* Sr2CaAu4Ge3 (space group P-4m2, no. 115): ML-DFT (r2SCAN) E_coh 3.73 eV/atom
* ZnGa2SnAs2P2 (space group C2): ML-r2SCAN+rVV10 E_coh 3.40 eV/atom
* Ba3Ra3ScAlSb4As24 (space group P-1, no. 2): ML-DFT (r2SCAN) E_coh 3.35 eV/atom
* Hf2Pt7 (space group P63/mmc, no. 194): ML-DFT (r2SCAN) E_coh 6.80 eV/atom
* CaBi2SiO6 (space group P-1): ML-r2SCAN+rVV10 E_coh 5.26 eV/atom
* Sc4TiZn2Co3 (space group I-4m2): ML-DFT (r2SCAN) E_coh 4.01 eV/atom
* Cs2LiGaP2 (space group Amm2, no. 38): ML-r2SCAN+rVV10 E_coh 2.86 eV/atom
* BaAuNi4In2 (space group R-3m): ML-DFT (r2SCAN) E_coh 3.73 eV/atom
* Cs3K3CuRuO2 (space group I41/a, no. 88): ML-r2SCAN+rVV10 E_coh 2.82 eV/atom
* Sr2La2YMgRu12 (space group I4mm, no. 107): ML-DFT (r2SCAN) E_coh 5.22 eV/atom
* Y6Ni3Sn5Te22 (space group Pbam, no. 55): ML-r2SCAN+rVV10 E_coh 3.94 eV/atom
* NiRhGe2 (space group Pmn21): ML-DFT (r2SCAN) E_coh 4.89 eV/atom
* Ba2Pt4Ga3Ag (space group P-4m2, no. 115): ML-DFT (r2SCAN) E_coh 4.57 eV/atom
* Hf3PdBi4 (space group P21/m): ML-r2SCAN+rVV10 E_coh 4.58 eV/atom
* MgRuSi4 (space group Pbam, no. 55): ML-DFT (r2SCAN) E_coh 4.66 eV/atom
* BaAu2InTe4 (space group I-42m, no. 121): ML-r2SCAN+rVV10 E_coh 3.44 eV/atom
* LiAgMgAl2S5 (space group C2/m, no. 12): ML-r2SCAN+rVV10 E_coh 4.16 eV/atom
* Sc4Al2V3C3N6 (space group Cmmm, no. 65): ML-DFT (r2SCAN) E_coh 6.30 eV/atom
* Hf6GaN (space group R-3, no. 148): ML-DFT (r2SCAN) E_coh 6.32 eV/atom
* CaSm3Zn4P4 (space group Cmcm): ML-DFT (r2SCAN) E_coh 3.95 eV/atom
* Pr2CrGaO6 (space group Cm, no. 8): ML-DFT (r2SCAN) E_coh 6.20 eV/atom
* MgN4H8F2 (space group C2/m): ML-r2SCAN+rVV10 E_coh 3.68 eV/atom
* Al6HfCoGe16O42(O2)3 (space group P1, no. 1): ML-r2SCAN+rVV10 E_coh 5.36 eV/atom
* PbSe3 (space group P-421m): ML-DFT (r2SCAN) E_coh 2.80 eV/atom